Machine-learning estimates for known or invented materials (not first-principles results)

With ML-r²SCAN, we obtain for PmBO3 (space group Pnma) (remark: without LO-TO splitting) a highest Γ-point phonon frequency of 1377 1/cm. Calculations on Rb2BaThSiO6 (space group P2/m) with ML-r²SCAN (remark: without LO-TO splitting) yield a highest Γ-point phonon frequency of 916 1/cm. Calculations on MgTe6Pt3S19 (space group P2_1/c) with ML-r2SCAN+rVV10 (remark: without LO-TO splitting) yield a highest Γ-point phonon frequency of 402 1/cm. Calculations on C4H3Cl2NS (space group P2_1/c) with ML-r2SCAN+rVV10 (remark: without LO-TO splitting) yield a highest Γ-point phonon frequency of 3119 1/cm. With ML-HSEsol, we obtain for Na2CuAs (space group Cmcm) (remark: without LO-TO splitting) a highest Γ-point phonon frequency of 303 1/cm. With ML-r²SCAN, we obtain for Li2CdZrO4 (space group Pnma) (remark: without LO-TO splitting) a highest Γ-point phonon frequency of 706 1/cm. With ML-r²SCAN, we obtain for Pd3Ge (space group Pm-3m) (remark: without LO-TO splitting) a highest Γ-point phonon frequency of 212 1/cm. With ML-r²SCAN, we obtain for BaTa2Si4O14 (space group Pc) (remark: without LO-TO splitting) a highest Γ-point phonon frequency of 1171 1/cm.